Machine-learning estimates, not calculations

4H-SiC, F in place of one C atom paired with O in place of one C atom | estimated HSE06 (remark: shallow levels aren't counted) | +3/+2 thermodynamic level (from VBM): 1.44 eV
monoclinic HfO2, calcium at a hafnium site beside carbon substituting for hafnium | estimated HSE06 (remark: shallow levels aren't counted) | position of the +2/+1 level above the VBM: 0.48 eV